Approximate values: calculated results with some random noise added.

The approximate HSE06 functional places the energy barrier for three-dimensional migration for magnesium diffusing interstitially in fluorite-type CaF$_2$ (Fm$\bar{3}$m, no. 225, +2 charge state) at 2.14 eV.
For the energy barrier for three-dimensional migration of magnesium diffusing interstitially in InP (+2 charge state), approximate HSE06 yields about 1.05 eV.
The approximate r²SCAN number for the energy barrier for three-dimensional migration of antimony diffusing interstitially in AlAs (-1 charge state) (remark: In r2SCAN a form with the displaced host atom further from the guest, or the host further rearranged, lies up to 0.6 eV below the lowest compact form) is about 1.38 eV.
Going by approximate HSE06, the E$_m$ in the (0 0 1) plane for Co migration by the interstitial mechanism in BeO (P63mc, wurtzite, charge +1, unpaired electrons: 2) should be 1.33 eV.
Property: E$_m$ along [0 1 0]; system: beryllium diffusing interstitially in β-Ga$_2$O$_3$ (C2/m, no. 12, +2 charge state); approximate r²SCAN value: about 0.7 eV.
Approximate r²SCAN predicts the energy barrier for three-dimensional migration for boron diffusing interstitially in zinc-blende ZnS (F$\bar{4}$3m, no. 216, +3 charge state) to be 1.32 eV.
Approximate HSE06 | N migration by the interstitial mechanism in Sc2O3 (Ia-3, bixbyite, charge -3) (remark: In r2SCAN a form with the displaced host atom further from the guest, or the host further rearranged, lies up to 0.3 eV below the lowest compact form) | energy barrier for three-dimensional migration | about 2.46 eV
Result for nitrogen diffusing interstitially in InP (+1 charge state, unpaired electrons: 2) (remark: If the spin changes on the way, to 0 unpaired electrons, the barrier in r2SCAN could be as low as 1.08 eV; If the spin changes on the way, to 0 unpaired electrons, the barrier in HSE06 could be as low as 1.18 eV), approximate r²SCAN level, energy barrier for three-dimensional migration: about 1.67 eV.
Here the E$_m$ along [1 0 0] for Au migration by the interstitial mechanism in HfZrO4 (Pc, ordered ferroelectric, charge +3) (remark: r2SCAN's barrier changed by +0.33 eV from the smaller supercell to the larger, so it may not be converged in the cell's size) is given by approximate HSE06 as 2.5 eV.
Approximate r²SCAN predicts the energy barrier for three-dimensional migration for vacancy-mediated copper diffusion on the tantalum sublattice in rock-salt TaC (Fm$\bar{3}$m, no. 225) to be about 4.15 eV.
The table lists the approximate r²SCAN energy barrier for three-dimensional migration for cobalt diffusing interstitially in bixbyite Sc$_2$O$_3$ (Ia$\bar{3}$, no. 206, +3 charge state) (remark: r2SCAN's barrier changed by -0.30 eV from the smaller supercell to the larger, so it may not be converged in the cell's size; At the highest saddle the closed shell isn't the lowest electronic state; If the spin changes on the way, to 2 unpaired electrons, the barrier in r2SCAN in the smaller cell could be as low as 2.16 eV; If the spin changes on the way, to 4 unpaired electrons, the barrier in r2SCAN could be as low as 2.07 eV; If the spin changes on the way, to 4 unpaired electrons, the barrier in HSE06 could be as low as 1.94 eV) as 2.77 eV.
Question: For nickel diffusing interstitially in hexagonal La$_2$O$_3$ (P$\bar{3}$m1, no. 164, neutral), what is the E$_m$ in the (0 0 1) plane in approximate HSE06? Answer: about 0.56 eV.
In the approximate r²SCAN description of S migration by the vacancy mechanism in TiN (Fm-3m, rock-salt, on N's site, paired with a vacancy of N), the energy barrier for three-dimensional migration is about 3.94 eV.
Approximate r²SCAN energy barrier for three-dimensional migration for vacancy-mediated gold diffusion on the tantalum sublattice in bcc Ta (Im$\bar{3}$m, no. 229): about 1.3 eV.
Modelling copper diffusing interstitially in MgO (+1 charge state) with approximate HSE06, one finds that the energy barrier for three-dimensional migration is 0.2 eV.
Result for vacancy-mediated fluorine diffusion on the oxygen sublattice in rhombohedral LaAlO$_3$ (R$\bar{3}$c, no. 167, +1 charge state) (remark: At the highest saddle the closed shell isn't the lowest electronic state), approximate r²SCAN level, energy barrier for three-dimensional migration: 3.1 eV.
